These notes report only estimates from a machine-learned model of what the named methods would give, not calculations or measurements. Some random noise has been added.

With the ML-estimated r2SCAN functional, the segregation energy (minimum dopant energy over interface sites minus its energy within the semiconductor) for vanadium at an interstitial site at the boundary between Si(001) and a film of LaC2 (remark: an idealized interface) works out to -1.94 eV.
For interstitial S at the interface of Si(111) with an overlayer of Mo3Ga (relaxed from COD 4003990) (remark: an idealized interface), the bulk-to-interface transfer energy (dopant energy at the best interface site minus that in the semiconductor) at the ML-estimated r2SCAN level of theory is about -3.3 eV.
Based on ML-estimated r2SCAN, the segregation energy per atom (most stable interface position minus a position inside the semiconductor) for an extra B atom between lattice sites at the interface between FeB4 and Si(110) (remark: an idealized interface) is estimated at -3.0 eV.
We consider one Cu atom in an interstitial position at the junction of Pt and SiGe(110) (remark: an idealized interface), for which the ML-estimated r2SCAN best-site segregation energy is -1.8 eV.
Modelling Te on a host lattice site located at the Si(001)/amorphous Ta0.6Si0.4O2.3 boundary (remark: an idealized interface; a learned potential made the glass) with ML-estimated r2SCAN, one finds that the segregation energy (energy change on moving the dopant from inside the semiconductor to its most stable interface site) is -0.9 eV.
